Properties predicted by machine learning for known or invented materials (not simulated directly)

ordered Mg0.2Cd0.8S(11-20) (R3m, no. 160), from the bulk band edges; ML-r2SCAN+rVV10; ionization potential: 6.30 eV